Estimates, from a fitted model

# ML-estimated static dielectric constant; ML-estimated point of fusion [K]
Cl2Co2O4Sr3, 11.6 1532
CaTiN1.8P0.2O6, 9.6 986
ZrTa2ZnO8, 25.7 1931
Ag0.6Na0.4Cl, 9.0 677
CaHf2H2O4 (P21), 16.5 2041
MnAl3C3, 19.5 1982
BPb6BrO10, 27.5 1072
Ba2MgGe2Bi2S10, 21.1 1198
Ba2Er2CuAg2O7, 15.6 1564
Dy2BaAl2O7, 16.1 2055
TbTaCO6, 18.5 1771
NaAs2N5, 8.6 698
Ba2Sr3Nb4O15, 56 1869
Er0.9Sm0.1I3, 7.0 1103
C0.9O0.1, 4.85 1500
SrBrI, 8.9 944